Task: estimate the ML-r²SCAN+rVV10 result for F-43m GaP(110) on P21/m TiS3(001), fit 2 (remark: this method failed a lab check).
Answer: work of separation 0.3 J/m^2

Q: What does ML-r²SCAN+rVV10 give for a hexagonal CdS(11-20)/monoclinic YNbO₄(010) junction (remark: this method failed a lab check)?
A: The work of separation is 0.5 J/m^2.

Task: estimate the ML-r²SCAN+rVV10 result for a tetragonal AuBr(001)/monoclinic HgCdO₂(11-1) junction (remark: this method failed a lab check).
Answer: work of separation 0.3 J/m^2

Task: estimate the ML-r²SCAN+rVV10 result for I-42d AgGaS2(101) on Im-3m W(110) (remark: this method failed a lab check).
Answer: work of separation 2.5 J/m^2

Task: estimate the ML-r²SCAN+rVV10 result for I4/mcm Cr5B3(001) on C2/m BaBiO3(111) (remark: this method failed a lab check).
Answer: work of separation 4.3 J/m^2

Task: estimate the ML-r²SCAN+rVV10 result for a hexagonal Ti₃Al(0001)/orthorhombic CaPtO₃(011) junction (remark: this method failed a lab check).
Answer: work of separation 6.0 J/m^2

Task: estimate the ML-r²SCAN+rVV10 result for a W(110) (Im-3m)/cubic LaSe(100) junction (remark: this method failed a lab check).
Answer: work of separation 2.1 J/m^2

Task: estimate the ML-r²SCAN+rVV10 result for P6/mmm TaB2(10-12) on C2/c Y2SiO5(10-1) (remark: this method failed a lab check).
Answer: work of separation 1.7 J/m^2

Q: What does ML-r²SCAN+rVV10 give for I4/mcm Fe2B(001) on 4H SiC(11-20) (remark: this method failed a lab check)?
A: The work of separation is 3.9 J/m^2.

Task: estimate the ML-r²SCAN+rVV10 result for Fm-3m Pt(111) on Pm-3m Fe4N(110) (remark: this method failed a lab check).
Answer: work of separation 4.5 J/m^2

Task: estimate the ML-r²SCAN+rVV10 result for I4/mmm In(001) on I41/amd YVO4(100) (remark: this method failed a lab check).
Answer: work of separation 0.4 J/m^2

Task: estimate the ML-r²SCAN+rVV10 result for a tetragonal Sn(110)/cubic TiTc(110) junction (remark: this method failed a lab check).
Answer: work of separation 3.0 J/m^2

Task: estimate the ML-r²SCAN+rVV10 result for a hexagonal MoSe₂(0001)/cubic TiN(100) junction (remark: this method failed a lab check).
Answer: work of separation 0.7 J/m^2

Task: estimate the ML-r²SCAN+rVV10 result for P42/mnm MgF2(100) on Pmn21 Ag3AsS4(010) (remark: this method failed a lab check).
Answer: work of separation 0.3 J/m^2

Q: What does ML-r²SCAN+rVV10 give for Pm-3m Ba3SnO(110) on Pnma Np(001) (remark: this method failed a lab check)?
A: The work of separation is 1.1 J/m^2.

Q: What does ML-r²SCAN+rVV10 give for Fm-3m LaP(100) on Pnma LaYO3(100) (remark: this method failed a lab check)?
A: The work of separation is 1.0 J/m^2.

Task: estimate the ML-r²SCAN+rVV10 result for a cubic TaRuSb(110)/cubic TaC(100) junction (remark: this method failed a lab check).
Answer: work of separation 2.6 J/m^2

Q: What does ML-r²SCAN+rVV10 give for a cubic CsPbCl₃(100)/rhombohedral Al₂O₃(01-12) junction, fit 2 (remark: this method failed a lab check)?
A: The work of separation is 0.8 J/m^2.

Q: What does ML-r²SCAN+rVV10 give for Pm-3m NdZn(110) on Pm-3m SrTiO3(100) (remark: this method failed a lab check)?
A: The work of separation is 2.3 J/m^2.

Q: What does ML-r²SCAN+rVV10 give for an orthorhombic FeB(210)/cubic MgAl₂O₄(100) junction (remark: this method failed a lab check)?
A: The work of separation is 1.6 J/m^2.

Task: estimate the ML-r²SCAN+rVV10 result for a tetragonal Sn(110)/hexagonal CaAgAs(10-10) junction (remark: this method failed a lab check).
Answer: work of separation 1.4 J/m^2

Q: What does ML-r²SCAN+rVV10 give for P312 SrGeTeO6(0001) on I-42m Cu2HgGeS4(103), fit 2 (remark: this method failed a lab check)?
A: The work of separation is 0.5 J/m^2.

Task: estimate the ML-r²SCAN+rVV10 result for a tetragonal AgInSe₂(110)/cubic YN(100) junction (remark: this method failed a lab check).
Answer: work of separation 0.8 J/m^2

Task: estimate the ML-r²SCAN+rVV10 result for C2/m SrBi2O4(100) on P3m1 CuScS2(11-20) (remark: this method failed a lab check).
Answer: work of separation 0.6 J/m^2

Task: estimate the ML-r²SCAN+rVV10 result for a cubic CoSi(111)/cubic BaF₂(111) junction (remark: this method failed a lab check).
Answer: work of separation 0.9 J/m^2

Q: What does ML-r²SCAN+rVV10 give for a cubic Ag(110)/tetragonal InGaSb₂(100) [zincblende (110)] junction (remark: this method failed a lab check)?
A: The work of separation is 1.3 J/m^2.

Q: What does ML-r²SCAN+rVV10 give for a cubic ZnSe(110)/tetragonal Nb₅Se₄(110) junction (remark: this method failed a lab check)?
A: The work of separation is 0.6 J/m^2.

Task: estimate the ML-r²SCAN+rVV10 result for P-31c Ti6O(10-10) on Fm-3m Co2FeAl(111) (remark: this method failed a lab check).
Answer: work of separation 5.0 J/m^2

Q: What does ML-r²SCAN+rVV10 give for Pm-3m BaZrO3(110) on Imma SiB3(110) (remark: this method failed a lab check)?
A: The work of separation is 1.9 J/m^2.

Q: What does ML-r²SCAN+rVV10 give for an orthorhombic SrZrO₃(001)/tetragonal SnO₂(100) junction (remark: this method failed a lab check)?
A: The work of separation is 2.3 J/m^2.

Task: estimate the ML-r²SCAN+rVV10 result for a rhombohedral Cs₂O(10-14)/trigonal Tm₂O₂S(0001) junction (remark: this method failed a lab check).
Answer: work of separation 0.7 J/m^2

Q: What does ML-r²SCAN+rVV10 give for P3121 Te(10-10) on I-42d AgAlTe2(110) (remark: this method failed a lab check)?
A: The work of separation is 0.3 J/m^2.